Learned estimates of DFT results for known or invented materials (not first-principles results):

We ran ML-DFT-r2SCAN on Nb3Te on Ga2AsP(001) and found that its interface energy is 0.36 J/m².